Rough figures, taken from calculations and perturbed at random.

Entry for Fm-3m Rb2O(100) on F-43m GaSb(110): approximate r2SCAN+rVV10 ideal work of separation (W$_{sep}$) = about 0.33 J m⁻².
For TiRe(110) deposited on AgInSe$_{2}$(110) (remark: this method failed a lab check: work of separation), the ideal work of separation (W$_{sep}$) expected from approximate r2SCAN+rVV10 is 2.44 J m⁻².
Estimated ideal work of separation (W$_{sep}$) for ferroelectric orthorhombic HfO$_{2}$(110) deposited on La$_{2}$SiO$_{5}$(10$\bar{1}$) (approximate r2SCAN+rVV10): about 1.8 J m⁻².
Estimated ideal work of separation (W$_{sep}$) for Ag$_{2}$F(01$\bar{1}$1) deposited on MgBr$_{2}$(0001) (remark: this method failed a lab check: work of separation) (approximate r2SCAN+rVV10): about 0.16 J m⁻².
The predicted ideal work of separation (W$_{sep}$) for cubic GaN(110) deposited on YF$_{3}$(010), using approximate r2SCAN+rVV10, is 0.89 J m⁻².
The value we adopt for the approximate r2SCAN+rVV10 ideal work of separation (W$_{sep}$) of GaSb(100) deposited on Ba$_{2}$PdF$_{6}$(100) is 1.7 J m⁻².
With exchange and correlation described by approximate r2SCAN+rVV10, the separation work for W(110) on TiAl-ended Ti3AlN(111) (antiperovskite structure) is about 5.42 J m⁻².
Based on approximate r2SCAN+rVV10, the ideal work of separation (W$_{sep}$) for P4/nmm LaSF(001) on F-43m ZnTe(100) is estimated at about 0.4 J m⁻².
With approximate r2SCAN+rVV10, the ideal work of separation (W$_{sep}$) for Ca$_{2}$SiO$_{4}$(100) deposited on CaSe(100) is about 1.01 J m⁻².
When Rh(001) on HfO2(001) (tetragonal zirconia structure) (remark: this method failed a lab check: a work of adhesion's change between two substrates) is treated with approximate r2SCAN+rVV10, the separation work is 1.67 J m⁻².
In the approximate r2SCAN+rVV10 description of Ag(001) on Mo-ended MoB2(0001) (rhombohedral MoB2 structure), the separation work is about 2.56 J m⁻².
The short answer is that the approximate r2SCAN+rVV10 ideal work of separation (W$_{sep}$) for NbB(001) deposited on MoSe$_{2}$(0001) (remark: this method failed a lab check: work of separation) is about 0.82 J m⁻².
The ideal work of separation (W$_{sep}$) that approximate r2SCAN+rVV10 assigns to ZnSiAs$_{2}$(110) deposited on BaF$_{2}$(110) is 0.4 J m⁻².
